Read every value below as a machine-learned estimate of what the stated method would give, not as a calculation or measurement. Some random noise has been added.

The ML-estimated HSE06 hybrid DFT data give the pair binding energy (positive if bound) for neutral pair from neutral constituents for the Cd(Ti)–Hfᵢ complex in antiferrodistortive strontium titanium trioxide as 6.4 eV.
Method: ML-estimated HSE06 hybrid DFT; property: binding energy (positive if they attract) (between neutral defects); structure: a vacancy–Al defect pair (V_Zr–Al_Zr) in ordered Hf0.5Zr0.5O2 (Pc, monoclinic, alloy in an ordered configuration); value: 0.26 eV.
Q: What is the ML-estimated HSE06 hybrid DFT complex binding energy (isolated defects minus complex) for neutral defects for a defect pair of Al in an interstitial position and Ti in an interstitial position in A-lanthanum oxide? A: about -0.17 eV.
We consider a complex of an interstitial Pd atom and an As-for-O substitution in antiferrodistortive O3SrTi, for which the ML-estimated HSE06 hybrid DFT E_b (neutral pair from neutral constituents, energy released on pairing) is 3.55 eV.
Property: complex binding energy (neutral defects, > 0 is attractive); system: a pair made of substitutional Br on the Se site and interstitial Ru in 2H-WSe2 (#194); ML-estimated HSE06 hybrid DFT value: about 0.59 eV.
For oxygen incorporated on the nitrogen sublattice adjacent to a cobalt interstitial defect (O_N–Co_i) in zincblende boron nitride, the ML-estimated HSE06 hybrid DFT E_bind (isolated defects minus complex) for neutral defects is 1.6 eV.
In the ML-estimated HSE06 hybrid DFT description of N on O's site next to interstitial Mo in rhombohedral LaAlO3 (R-3c), the binding energy for neutral pair from neutral constituents (positive = bound) is 3.82 eV.
With the ML-estimated HSE06 hybrid DFT functional, the pairing energy for neutral pair from neutral constituents (positive means attraction) for a B–Pd defect pair (B_{i}–Pd_{i}) in θ-aluminum(III) oxide (C2/m) works out to 2.20 eV.
The ML-estimated HSE06 hybrid DFT value of the binding energy E_b for neutral pair from neutral constituents (energy released on pairing) for the platinum-niobium pair (Ptᵢ–Nb_B) in zinc blende BAs is 2.8 eV.
The entry for the O–Re complex (O_i–Re_B) in zinc-blende BAs records the ML-estimated HSE06 hybrid DFT binding energy (positive if they attract) (between neutral defects) as 0.5 eV.
If ML-estimated HSE06 hybrid DFT is used for the hafnium-vacancy pair (Hfᵢ–V_C) in zincblende SiC, the resulting pair binding energy (neutral pair from neutral constituents, > 0 is attractive) is 4.3 eV.
